Estimated by a model fitted to DFT

Task: estimate the ML-estimated r²SCAN+rVV10 result for monoclinic Ga₂Se₃(010) on tetragonal BaTiO₃(110).
Answer: separation work 1.02 J/m²

Q: What does ML-estimated r²SCAN+rVV10 give for Fm-3m Cs2SnCl6(111) on P63mc CdBr2(0001)?
A: The separation work is 0.22 J/m².

Task: estimate the ML-estimated r²SCAN+rVV10 result for hexagonal Pt₂B(101̄0) on cubic YB₁₂(111).
Answer: separation work 3.73 J/m²

Q: What does ML-estimated r²SCAN+rVV10 give for Fm-3m ZrN(100) on Pmn21 Cu2HgSiS4(110) (remark: this method failed a lab check: work of separation)?
A: The separation work is 1.19 J/m².

Task: estimate the ML-estimated r²SCAN+rVV10 result for Pm-3m LaCd(110) on I-4 Zr3Te(110).
Answer: separation work 2.47 J/m²

Q: What does ML-estimated r²SCAN+rVV10 give for hexagonal Be(101̄0) on cubic LaSe(100)?
A: The separation work is 1.62 J/m².

Q: What does ML-estimated r²SCAN+rVV10 give for rhombohedral NaLuS₂(0001) on cubic CdF₂(111)?
A: The separation work is 0.64 J/m².

Task: estimate the ML-estimated r²SCAN+rVV10 result for tetragonal Zr₉S₂(001) on tetragonal ZrSiS(001).
Answer: separation work 2.29 J/m²

Task: estimate the ML-estimated r²SCAN+rVV10 result for R-3m SrCN2(01-12) on P21/c La2Si2O7(011).
Answer: separation work 0.95 J/m²

Task: estimate the ML-estimated r²SCAN+rVV10 result for P6222 NbGe2(0001) on P-3m1 Ba5Nb4O15(0001) (remark: this method failed a lab check: work of separation).
Answer: separation work 0.82 J/m²

Task: estimate the ML-estimated r²SCAN+rVV10 result for R-3 CrCl3(0001) on I41/amd Mg2NF(001).
Answer: separation work 0.33 J/m²

Task: estimate the ML-estimated r²SCAN+rVV10 result for orthorhombic PdGe(101) on tetragonal Cu₂CdSiTe₄(001) (remark: this method failed a lab check: work of separation).
Answer: separation work 1.01 J/m²

Task: estimate the ML-estimated r²SCAN+rVV10 result for hexagonal V₂AlC(0001) on tetragonal Ta₂B(101).
Answer: separation work 4.9 J/m²

Q: What does ML-estimated r²SCAN+rVV10 give for Im-3m Nb(111) on P-3m1 SrMg2N2(0001) (remark: this method failed a lab check: work of separation)?
A: The separation work is 2.19 J/m².

Q: What does ML-estimated r²SCAN+rVV10 give for tetragonal TiAlN₂(001) [rock salt (100)] on cubic HgF₂(110) (remark: this method failed a lab check: work of separation)?
A: The separation work is 4.13 J/m².

Task: estimate the ML-estimated r²SCAN+rVV10 result for rhombohedral Ni₃S₂(101̄1) on orthorhombic SrHfO₃(010) (remark: this method failed a lab check: work of separation).
Answer: separation work 1.44 J/m²

Q: What does ML-estimated r²SCAN+rVV10 give for tetragonal TiAl₃(112) on tetragonal Sn(101)?
A: The separation work is 1.67 J/m².

Task: estimate the ML-estimated r²SCAN+rVV10 result for hexagonal Zr₅Ge₃(0001) on hexagonal Zr₅Si₃(0001).
Answer: separation work 4.17 J/m²

Q: What does ML-estimated r²SCAN+rVV10 give for R-3c Ni3C(10-14) on P42/mnm SnO2(100) (remark: this method failed a lab check: work of separation)?
A: The separation work is 1.9 J/m².

Task: estimate the ML-estimated r²SCAN+rVV10 result for In(101) on WB(112) (α-MoB structure) (remark: this method has passed no lab check, and failed one on pairs that react).
Answer: ideal work of separation (W_sep) 1.87 J/m²

Q: What does ML-estimated r²SCAN+rVV10 give for cubic TmMg(110) on cubic V₃Sn(100)?
A: The separation work is 2.78 J/m².

Task: estimate the ML-estimated r²SCAN+rVV10 result for tetragonal TiAl₃(112) on hexagonal Co(0001).
Answer: separation work 4.01 J/m²

Q: What does ML-estimated r²SCAN+rVV10 give for monoclinic Pd₅B₂(100) on cubic YNi₂(110)?
A: The separation work is 3.57 J/m².

Task: estimate the ML-estimated r²SCAN+rVV10 result for cubic Ti₂C(100) on rhombohedral CuRhO₂(011̄2) (remark: this method failed a lab check: work of separation).
Answer: separation work 4.09 J/m²

Q: What does ML-estimated r²SCAN+rVV10 give for ZrO₂(001) (tetragonal zirconia structure) covered by Bi(0001) (remark: this method failed a lab check: a work of adhesion's change between two substrates)?
A: The ideal work of separation (W_sep) is 0.34 J/m².

Q: What does ML-estimated r²SCAN+rVV10 give for Pnnm CuSe2(010) on I4/mcm Cr5B3(001)?
A: The separation work is 4.06 J/m².

Q: What does ML-estimated r²SCAN+rVV10 give for cubic Co₂FeSi(110) on cubic CaS(100) (remark: this method failed a lab check: work of separation)?
A: The separation work is 1.05 J/m².

Q: What does ML-estimated r²SCAN+rVV10 give for tetragonal Co₂B(101) on cubic Ni(100)?
A: The separation work is 4.29 J/m².

Q: What does ML-estimated r²SCAN+rVV10 give for cubic Ge(110) on cubic K₂PdCl₆(110)?
A: The separation work is 1.19 J/m².

Task: estimate the ML-estimated r²SCAN+rVV10 result for ZrSi(111) (FeB type) covered by Al(001) (remark: this method has passed no lab check, and failed one on pairs that react).
Answer: ideal work of separation (W_sep) 2.44 J/m²

Task: estimate the ML-estimated r²SCAN+rVV10 result for cubic Au(100) on tetragonal Gd₂BiO₂(101).
Answer: separation work 1.37 J/m²

Q: What does ML-estimated r²SCAN+rVV10 give for hexagonal TaS₂(0001) on rhombohedral Ti₅Al₂C₃(0001)?
A: The separation work is 3.39 J/m².